According to ML-HSE06, amorphous Ge33Ga13Se54 (remark: a learned potential made the glass) has an estimated band gap excluding tail states of 2.1 eV. At the ML-r2SCAN+rVV10 level, MoSi2N4 monolayer/PtTe shows an unrelaxed work of adhesion of 0.3 J m-2. At the ML-r²SCAN level, W3NiTc3Ga2 (Fm-3m) shows a plasma energy of 3.6 eV. According to ML-PBEsol, Nb2Ti5 (C2/c) has a B_0 of 134 GPa. At the ML-r²SCAN level, CrAlIn2S6 (C2/c) shows a formation energy per atom of -0.9 eV per atom. At the ML-r2SCAN+rVV10 with HSE06 band edges level, a Zr5Te6(11-20)/Ge2As2Te5(0001) stack (remark: this method failed a lab check) shows an n-type barrier height of 0.0 eV. At the ML-r²SCAN level, a neutral oxygen-site vacancy (VO) in Bi2Si4O11 (C2/m) (O-rich) shows a formation energy of 4.7 eV. At the ML-r²SCAN level, HfAg2PaO2Tl2 (P4mm) shows a plasma energy of 3.3 eV. According to ML-r2SCAN+rVV10, a film of LaRh(010) on tetragonal GeO2(100), lattice match 2 (remark: this method failed a lab check) has a work of interfacial separation of 1.8 J m-2. At the ML model of the study of a defect (r2SCAN, against HSE06's band edges) level, an arsenic dopant on a tellurium site (AsTe) in Si19Te8 (R3c) (remark: further charges may be stable) shows a mid-gap defect formation energy in the most favourable chemical-potential limit of 0.3 eV. According to ML-r²SCAN, a neutral S vacancy in KCu2AsS3 (P-1) (S-rich) has a formation energy of 1.6 eV. At the ML-HSE06 level, a bromine dopant on a tellurium site (BrTe) in MgTe2 (Pa-3) (remark: further charges may be stable) shows a donor level (1+/0) above E_v of 0.3 eV.